{"compound": "Zr2Ga2AlSb", "space_group": "I-42d", "method": "ML-r²SCAN", "A^U": 0.179}
{"compound": "Co2NiSe4", "space_group": "Fd-3m", "method": "ML-r²SCAN", "A^U": 0.045}
{"compound": "PrSbS", "space_group": "Pnma", "method": "ML-r²SCAN", "A^U": 0.29}
{"compound": "Cr2InBiS6", "space_group": "P21/m", "method": "ML-r²SCAN", "A^U": 0.91}
{"compound": "AlF4", "space_group": "Fdd2", "method": "ML-r²SCAN", "A^U": 4.8}
{"compound": "PuNaRb18Ge6O25", "space_group": "P-1", "method": "ML-r²SCAN", "A^U": 0.32}
{"compound": "InAg2Au4Y", "space_group": "R-3m", "method": "ML-r²SCAN", "A^U": 2.9}
{"compound": "Zn2EuBa3", "space_group": "P4mm", "method": "ML-r²SCAN", "A^U": 0.205}
{"compound": "WGaBiO6", "space_group": "P42nm", "method": "ML-r²SCAN", "A^U": 1.55}
{"compound": "PtCuSr3O6", "space_group": "C2/c", "method": "ML-r²SCAN", "A^U": 0.30}
{"compound": "ZrRuO4", "space_group": "Cmmm", "method": "ML-r²SCAN", "A^U": 3.1}
{"compound": "SbPtPd4", "space_group": "C2/m", "method": "ML-r²SCAN", "A^U": 1.86}
{"compound": "Cs4Rb2P6Os3O24", "space_group": "P2", "method": "ML-r2SCAN+U", "A^U": 0.80}
{"compound": "In2AuCa2", "space_group": "P4/mbm", "method": "ML-r²SCAN", "A^U": 1.68}
{"compound": "VSiRh6", "space_group": "Amm2", "method": "ML-r²SCAN", "A^U": 0.236}
{"compound": "In2Sc5Rb2CsSe12", "space_group": "Imm2", "method": "ML-r2SCAN+rVV10", "A^U": 0.75}
{"compound": "Ru3NiAl2", "space_group": "R-3m", "method": "ML-r²SCAN", "A^U": 0.54}
{"compound": "GaZnScSr", "space_group": "F-43m", "method": "ML-r²SCAN", "A^U": 0.55}
{"compound": "Ag2Cl2F", "space_group": "Cc", "method": "ML-r²SCAN", "A^U": 2.19}
{"compound": "BaY3Pd", "space_group": "I4mm", "method": "ML-r2SCAN+rVV10", "A^U": 0.36}
{"compound": "C18H18O2S2", "space_group": "P21/c", "method": "ML-r2SCAN+rVV10", "A^U": 2.58}
{"compound": "CaSrTeAs2H", "space_group": "Pm", "method": "ML-r2SCAN+rVV10", "A^U": 0.56}
{"compound": "Mg3Y18Te9Se4S2", "space_group": "C2/m", "method": "ML-r2SCAN+rVV10", "A^U": 1.15}
{"compound": "AcPtI", "space_group": "P-31c", "method": "ML-r2SCAN+rVV10", "A^U": 2.22}